{"formula": "Tc3CoFe2Sc3Lu", "sg": "#166", "xc": "ML-DFT-r2SCAN", "DOS(EF) [per eV per atom]": 0.66}
{"formula": "Ac2Co6B", "sg": "R-3m", "xc": "ML-DFT-r2SCAN", "DOS(EF) [per eV per atom]": 0.55}
{"formula": "Mg4CuGa3", "sg": "Pmma", "xc": "ML-DFT-r2SCAN", "DOS(EF) [per eV per atom]": 0.32}
{"formula": "Mg2Au2Al3", "sg": "#8", "xc": "ML-r²SCAN+rVV10", "DOS(EF) [per eV per atom]": 0.27}
{"formula": "CuPdMn2N", "sg": "#123", "xc": "ML-DFT-r2SCAN", "DOS(EF) [per eV per atom]": 0.26}
{"formula": "CaBiCo2Ni2", "sg": "Imm2", "xc": "ML-DFT-r2SCAN", "DOS(EF) [per eV per atom]": 0.54}
{"formula": "NiSn4", "sg": "C2/m", "xc": "ML-r²SCAN+rVV10", "DOS(EF) [per eV per atom]": 0.42}
{"formula": "Zn5Cu6Se4F5", "sg": "P2/m", "xc": "ML-DFT-r2SCAN", "DOS(EF) [per eV per atom]": 0.15}
{"formula": "Ru2Mn4La3", "sg": "#12", "xc": "ML-DFT-r2SCAN", "DOS(EF) [per eV per atom]": 0.71}
{"formula": "Rh9Y2Ca", "sg": "#166", "xc": "ML-DFT-r2SCAN", "DOS(EF) [per eV per atom]": 1.0}
{"formula": "Pb5Ru2", "sg": "#15", "xc": "ML-DFT-r2SCAN", "DOS(EF) [per eV per atom]": 0.53}
{"formula": "Au5IrSr6", "sg": "#65", "xc": "ML-DFT-r2SCAN", "DOS(EF) [per eV per atom]": 0.62}
{"formula": "TaBPt2", "sg": "#65", "xc": "ML-DFT-r2SCAN", "DOS(EF) [per eV per atom]": 0.41}
{"formula": "Pd2Al2Sn", "sg": "C2/m", "xc": "ML-DFT-r2SCAN", "DOS(EF) [per eV per atom]": 0.26}
{"formula": "AuAl3N", "sg": "#74", "xc": "ML-DFT-r2SCAN", "DOS(EF) [per eV per atom]": 0.19}
{"formula": "RhBe", "sg": "#62", "xc": "ML-DFT-r2SCAN", "DOS(EF) [per eV per atom]": 0.55}
{"formula": "CuNi4ErS2", "sg": "#166", "xc": "ML-DFT-r2SCAN", "DOS(EF) [per eV per atom]": 0.51}
{"formula": "ZnCuSc2B2", "sg": "#187", "xc": "ML-DFT-r2SCAN", "DOS(EF) [per eV per atom]": 0.43}
{"formula": "NiMgLa4", "sg": "#216", "xc": "ML-DFT-r2SCAN", "DOS(EF) [per eV per atom]": 1.0}
{"formula": "CaYMg4Si4", "sg": "P4/mmm", "xc": "ML-DFT-r2SCAN", "DOS(EF) [per eV per atom]": 0.24}
{"formula": "Th3HfSb4", "sg": "#146", "xc": "ML-DFT-r2SCAN", "DOS(EF) [per eV per atom]": 0.61}
{"formula": "Na2GeAu6Sn", "sg": "#12", "xc": "ML-DFT-r2SCAN", "DOS(EF) [per eV per atom]": 0.27}
{"formula": "Zn3Ni5", "sg": "#65", "xc": "ML-DFT-r2SCAN", "DOS(EF) [per eV per atom]": 0.61}
{"formula": "FePtSi2", "sg": "#123", "xc": "ML-DFT-r2SCAN", "DOS(EF) [per eV per atom]": 0.21}
{"formula": "Ba3Pd7Al2", "sg": "R-3m", "xc": "ML-DFT-r2SCAN", "DOS(EF) [per eV per atom]": 0.38}
{"formula": "La6RuPt2Pd", "sg": "R3", "xc": "ML-DFT-r2SCAN", "DOS(EF) [per eV per atom]": 0.7}
{"formula": "PuAl4", "sg": "Imma", "xc": "ML-DFT-r2SCAN", "DOS(EF) [per eV per atom]": 0.54}
{"formula": "Rh2AlIn", "sg": "Fm-3m", "xc": "ML-DFT-r2SCAN", "DOS(EF) [per eV per atom]": 0.37}
{"formula": "AcBa4S5", "sg": "#87", "xc": "ML-r²SCAN+rVV10", "DOS(EF) [per eV per atom]": 0.24}
{"formula": "OPd2Al5", "sg": "#71", "xc": "ML-DFT-r2SCAN", "DOS(EF) [per eV per atom]": 0.25}
{"formula": "In3GaPd2Au3", "sg": "I-43m", "xc": "ML-DFT-r2SCAN", "DOS(EF) [per eV per atom]": 0.30}
{"formula": "Sn6RhSr", "sg": "#123", "xc": "ML-DFT-r2SCAN", "DOS(EF) [per eV per atom]": 0.32}